Surrogate-model predictions

Compound, Theory, Remark, Result
PdTe₂(0001)/CaSe(100) interface, ML-predicted r2SCAN+rVV10, this method failed a lab check: work of separation, work of separation per unit area 0.38 J/m²
Ru(101̄0)/Zr(101̄0) interface, ML-predicted r2SCAN+rVV10, -, work of separation per unit area 5.51 J/m²
P4/mbm Ta3B2(100) on Pna21 ZnCl2(110), ML-predicted r2SCAN+rVV10, this method failed a lab check: work of separation, work of separation per unit area 1.72 J/m²
C2/m Ti8Se3(001) on Fm-3m Al(100), ML-predicted r2SCAN+rVV10, -, work of separation per unit area 2.62 J/m²
CuAu(101) in contact with Co-terminated CoSi(111), ML-predicted r2SCAN+rVV10, "this method has passed no lab check, and failed one on pairs that react", interface separation energy 2.55 J/m²
WB₂(0001)/MnIr(101) interface, ML-predicted r2SCAN+rVV10, -, work of separation per unit area 4.92 J/m²
MgS(100)/FeS₂(100) interface, ML-predicted r2SCAN+rVV10, -, work of separation per unit area 1.08 J/m²
HoHg(111)/Os(101̄1) interface, ML-predicted r2SCAN+rVV10, -, work of separation per unit area 3.79 J/m²
Cu₂ZnSnS₄(100)/MgO(100) interface, ML-predicted r2SCAN+rVV10, -, work of separation per unit area 0.23 J/m²
I4/m Zr5Te4(100) on Pn-3m SiC2N4(110), ML-predicted r2SCAN+rVV10, this method failed a lab check: work of separation, work of separation per unit area 0.7 J/m²
Cr(100)/LiPb(112̄0) interface, ML-predicted r2SCAN+rVV10, -, work of separation per unit area 1.85 J/m²
Ru(0001)/GaS(0001) interface, ML-predicted r2SCAN+rVV10, this method failed a lab check: work of separation, work of separation per unit area 1.21 J/m²
R3c LiTaO3(11-20) on Pbcm TlF(100), ML-predicted r2SCAN+rVV10, -, work of separation per unit area 0.36 J/m²
InTe(100)/Hf(0001) interface, ML-predicted r2SCAN+rVV10, -, work of separation per unit area 2.22 J/m²
TaO₂(110)/Ni(111) interface, ML-predicted r2SCAN+rVV10, -, work of separation per unit area 1.96 J/m²
Ta₂N(112̄1̄)/FePt(101) interface, ML-predicted r2SCAN+rVV10, -, work of separation per unit area 4.03 J/m²
Au(111) in contact with CaO(001), ML-predicted r2SCAN+rVV10, this method failed a lab check: a work of adhesion's change between two substrates, interface separation energy 0.83 J/m²
SnO(001)/Bi₂SiO₅(100) interface, ML-predicted r2SCAN+rVV10, -, work of separation per unit area 0.51 J/m²
Y₂C(101̄4)/rhombohedral LaAlO₃(112̄0) interface, ML-predicted r2SCAN+rVV10, this method failed a lab check: work of separation, work of separation per unit area 1.68 J/m²
CoPt(101)/KBr(110) interface, ML-predicted r2SCAN+rVV10, this method failed a lab check: work of separation, work of separation per unit area 0.54 J/m²
BiPO₄(101̄0)/CaCrO₄(100) interface, ML-predicted r2SCAN+rVV10, -, work of separation per unit area 0.92 J/m²
NdPt₂(111)/Ru(0001) interface, ML-predicted r2SCAN+rVV10, -, work of separation per unit area 4.01 J/m²
KrF₂(112)/PbS(100) interface, ML-predicted r2SCAN+rVV10, -, work of separation per unit area 1 J/m²
P4/mmm FePt(100) on Fm-3m ThN(100), ML-predicted r2SCAN+rVV10, -, work of separation per unit area 3.59 J/m²
FeNi(100)/VB₂(101̄1) interface, ML-predicted r2SCAN+rVV10, -, work of separation per unit area 3.95 J/m²
Ti(101̄0)/ZrRu(100) interface, ML-predicted r2SCAN+rVV10, -, work of separation per unit area 5.62 J/m²
ZnCr₂O₄(100)/SrF₂(110) interface, ML-predicted r2SCAN+rVV10, -, work of separation per unit area 1.08 J/m²
V(100)/Ba₂ZnO₃(001) interface, ML-predicted r2SCAN+rVV10, this method failed a lab check: work of separation, work of separation per unit area 1.55 J/m²
Ir₃Si₄(100)/V₃B₂(100) interface, ML-predicted r2SCAN+rVV10, -, work of separation per unit area 4.45 J/m²
Ag₂F(011̄1)/hexagonal Co(0001) interface, ML-predicted r2SCAN+rVV10, -, work of separation per unit area 1.98 J/m²
BaCeO₃(001)/cubic HfO₂(110) interface, ML-predicted r2SCAN+rVV10, -, work of separation per unit area 2.35 J/m²
TaNi₃(010)/ScGe(111) interface, ML-predicted r2SCAN+rVV10, -, work of separation per unit area 3.5 J/m²